| formula | space group | system | theory | remark | result |
|---|---|---|---|---|---|
| orthorhombic CuTiO2 | Pmm2 | - | ML-HSE06 | - | estimated VBM–CBM gap 0.0 eV |
| monoclinic KGa3P2Se2 | P2_1 | point defect N_Se, optimal growth conditions for forming the defect | ML-r2SCAN with HSE06 band edges | further charges may be stable | formation energy with the Fermi level at midgap 1.7 eV |
| amorphous SiO2/HfO2 with an oxide layer of 75% Be and 25% Ho | - | - | ML-r²SCAN | a learned potential made the glass; this method failed a lab check; the HfO2 is largely crystalline | threshold voltage shift -0.07 V |
| tetragonal TaBO4 (tantalum orthoborate) | I4_1/amd | - | ML-r²SCAN | without LO-TO splitting | highest-frequency Γ mode without LO–TO splitting 1011 cm⁻¹ |
| monoclinic ScAl9In2N12 | P2/c | - | ML-GW (G₀W₀@r2SCAN) | - | estimated VBM–CBM gap 4.5 eV |
| monoclinic TiTaNiAu | Cc | neutral point defect V_Au, under gold-rich conditions | ML-r²SCAN | - | E_f 2.4 eV |
| Pb dissolved in Rh at 600 K | - | - | ML-r²SCAN | - | ΔG_seg at grain boundaries -0.9 eV |
| Sc8As3PS4 | R-3m | Sc and As on each other's sites, charge: 0 | ML-r²SCAN | - | formation energy of a close antisite pair 6.0 eV |
| (010)-oriented orthorhombic Ga2Se3O12 surface | Pbcn | from the bulk band edges | ML-HSE06 | - | ionization energy 11.1 eV |
| orthorhombic CaLaFeO4 | C222_1 | - | ML-HSE06 | - | high-frequency dielectric constant ε_∞ 4.6 |
| (10-116)-oriented rhombohedral Ra3HfP2Se2 surface | R-3m | - | an ML model of the study of adsorption in HSE06+D4 (starting from r2SCAN+rVV10's structures) | - | CO adsorption energy (HSE06+D4) -0.8 eV |
| (101)-oriented tetragonal Nb3Tc surface | P4/mmm | - | ML-r²SCAN | - | vacuum work function 3.8 eV |
| LaMg8In7Al8O32 | C2/m | (22-1) surface | ML-r²SCAN | - | ionization energy 6.0 eV |
| RhTe3 | Im-3 | - | ML-r²SCAN | - | rigidity modulus 32 GPa |
| monoclinic Cu2P2O7 (copper(II) diphosphate) | C2/m | migration of the Cu vacancy, ion charge: 2, path: the easiest | ML-r2SCAN+U on a learned potential's paths | - | E_m 1.3 eV |
| monoclinic LaNbSbRhN3 | P2/m | - | ML-r²SCAN | - | intraband plasma frequency 3.5 eV |
| P42/mnm RuO2(101) on R-3m Ba2NF(10-14) | - | - | ML-r2SCAN+rVV10 with HSE06 band edges | this method failed a lab check | Schottky barrier height for electrons 1.1 eV |
| BaSi6 on AlN(000-1) | - | - | ML-r²SCAN | - | interfacial energy per unit area (γ_int) 1.1 J m⁻² |
| orthorhombic Ca2PdPtSn4 | Amm2 | - | ML-r²SCAN | - | B_0 69 GPa |
| a-SiSrTiON (14.3 at.% Si, 12.8 at.% Sr, 11.6 at.% Ti, 54.5 at.% O and 6.7 at.% N) | - | - | ML-HSE06 | a learned potential made the glass | estimated band gap E_g including band-tail states 3.9 eV |
| Mo3Os/Si(110) | - | - | ML-r²SCAN | - | interfacial energy per unit area (γ_int) 0.6 J m⁻² |
| orthorhombic La2Al3V2Ag | Pmmn | - | ML-r²SCAN | - | rigidity modulus 40 GPa |
| triclinic NaMg2SbO | P1 | - | ML-HSE06 with spin-orbit coupling where it matters, over all directions | - | m_e* 0.25 m_e |
| Ti3V10O16 | R-3m | - | ML-r2SCAN+U | - | B_0 169 GPa |
| Si0.03125Ge0.96875/Ge heterostructure, coherently strained to (110)-oriented Ge | - | - | ML-HSE06+SOC | this method failed a lab check | valence band offset of the first layer with respect to the second layer 0.0 eV |
| 1L-MoSSe (S side down) supported on Ti2CCl2 | - | - | ML-r2SCAN+rVV10 with HSE06 band edges | this method failed a lab check | Schottky barrier height for electrons 0.4 eV |
| K0.5Ag0.5TaO3/YScO3 heterostructure, coherently strained to (001)-oriented BaZr0.75Ti0.25O3 | - | - | an ML model of a dielectric-dependent hybrid+SOC | this method failed a lab check | valence band offset of the first layer with respect to the second layer 0.3 eV |
| Ca2Y2S5 | I23 | - | ML-r²SCAN | - | ε_∞ (r2SCAN) 5.4 |
| BiGa2ScO6 | R3 | - | ML-r2SCAN+U | - | rigidity modulus 69 GPa |
| (11-1)-oriented monoclinic C4H12GaNO surface | P2_1/c | from the bulk band edges | ML-HSE06 | - | ionization energy 6.6 eV |
| orthorhombic CaY3Te3I2 | Cmcm | - | ML-r²SCAN | - | estimated VBM–CBM gap 0.0 eV |
| tetragonal Ag2BeSiS4 | I-42m | at a temperature of 300 K | ML-r²SCAN | - | lattice thermal conductivity κ_pure of isotopically pure material 1.7 W/mK |